| Formula | Space group | Case | Functional | Formation energy of a close antisite pair [eV] |
|---|---|---|---|---|
| RhIn3 | P63/mmc | Rh–In antisite pair, charge: 0 | ML-r²SCAN | 1.88 |
| Y3Ag3Al8 | Immm | Ag–Al antisite pair, charge: 0 | ML-r²SCAN | 0.28 |
| C4H8N2O3 | P21/c | N and O on each other's sites, charge: 0 | ML-r2SCAN+rVV10 | 1.68 |
| FeCoGa2 | I4/mmm | Co and Fe on each other's sites, charge: 0 | ML-r²SCAN | 0.05 |